Output of a DFT surrogate for materials that may not exist:

With ML-r2SCAN+rVV10, we obtain for InAl7Sb8 (Pmn21) an electron mass (along c) of 0.4 m_e.
With ML-r2SCAN, we obtain for V₅Cu₄Co (P4/mmm) an interband ε2 (0.5 eV) of 83.
With ML-r2SCAN, we obtain for SiPtSn (P6̄2m) a resistivity times mean free path along best axis of 14 ×10⁻¹⁶ Ω m².
With ML-r2SCAN, we obtain for Hf₄FeZn₃ (P4/mmm) (remark: probably metallic, and in good metals electrons carry most of the heat) a minimum lattice thermal conductivity of 0.71 W/(m K).